Predictions of a model fitted to DFT for known or invented materials (not simulated directly).

compound; space group; functional; result
CrF6Mg2; P21/c; ML-r²SCAN+U; elastic constant (C13) 51 GPa
CaNbRu; Pnma; ML-r²SCAN; width of hyperbolic range 0.000 eV
Fe6Os2RhSc2Sn; I4/mmm; ML-r²SCAN; states at Fermi level with spin-orbit coupling 0.620 per eV per atom
Ag2HoPb2Sr; P63mc; ML-r²SCAN; rms Fermi velocity 4.70 ×10⁵ m/s